Predictions of a model fitted to DFT for known or invented materials.

Within ML-r2SCAN meta-GGA, PtZnO$_{3}$ (C2/m, #12) is found to have an incompressibility of 147 GPa. Within ML-r²SCAN+rVV10, 1L HfSe$_{2}$ on a Pd(110) electrode is found to have an unrelaxed W$_{sep}$ of 1.41 J/m^2. Within ML-r²SCAN+rVV10, W$_{5}$Si$_{3}$(101) (W5Si3 type) covered by Ta(110) (remark: this method failed a lab check) is found to have an ideal work of separation of 4.92 J/m^2. Within ML-r²SCAN+rVV10, amorphous Nb$_{2}$O$_{5}$-La$_{2}$O$_{3}$-TiO$_{2}$ (29.1 mol% TiO$_{2}$ and 20.5 mol% La$_{2}$O$_{3}$, balance Nb$_{2}$O$_{5}$) (remark: a learned potential made the glass) is found to have an energy of formation of -3.17 eV/atom. Within ML-HSE06 hybrid DFT, a substitutional Al impurity at the Zn site in ZnMgTe$_{2}$ (P-4m2, #115) (remark: further charges may be stable) is found to have a donor level (+1/0) above E$_{v}$ of 2.54 eV. P-4m2 InGaP2(001) [zincblende (100)] on R-3m Bi2Te3(0001) was studied in ML-r²SCAN+rVV10 with HSE06 band edges, where its valence band offset (InGaP$_{2}$ relative to Bi$_{2}$Te$_{3}$) equals 0.72 eV. The (113) surface of Fe3Ni6Cu (P21/m) was studied in ML-RPBE, where its energy of adsorption of CO (GGA-RPBE) equals -1.41 eV. A dilute As impurity in Sn (I4$_{1}$/amd, #141) was studied in ML-r2SCAN meta-GGA, where its enthalpy of dissolution of the solute from its elemental form equals 0.23 eV. TaN-terminated Ta$_{2}$N(11−21) (ε-Fe2N type) covered by Ir(001) was studied in ML-r²SCAN+rVV10 (remark: this method failed a lab check), where its ideal work of separation equals 5.65 J/m^2. Within ML-r²SCAN with HSE06 band edges, a substitutional Mg impurity at the Cu site in NbCu$_{3}$Se$_{2}$S$_{2}$ (Cmm2, #35) (remark: further charges may be stable) is found to have a donor level (+1/0) above E$_{v}$ of 1.62 eV. Within ML-r2SCAN meta-GGA, YLi$_{7}$Ge$_{16}$ (C2/m, #12) is found to have a ΔH$_{f}$ of -0.23 eV/atom. Within an ML model of the study of adsorption in HSE06 (starting from r²SCAN+rVV10's structures), the (010) surface plane of Cd$_{4}$OS$_{3}$ (Pmm2, #25) is found to have an energy of adsorption of CO from the Heyd–Scuseria–Ernzerhof (HSE06) functional of -0.34 eV. Ag$_{4}$CaP$_{2}$ (P4$_{2}$/mnm, #136) was studied in ML-HSE06 hybrid DFT, where its estimated band gap E$_{g}$ equals 0.00 eV. Within ML-r2SCAN meta-GGA, ScInP$_{2}$O$_{8}$ (P2$_{1}$/c, #14) is found to have an incompressibility of 105 GPa. Within ML-r2SCAN meta-GGA, the (11-20) surface plane of Nb$_{2}$Ti (P-3m1, #164) is found to have a work function Φ of 4.52 eV. Within ML-r²SCAN+rVV10, the (11-20) surface plane of MgRb$_{4}$Cl$_{6}$ (R-3c, #167) is found to have a VBM depth below vacuum of 6.15 eV.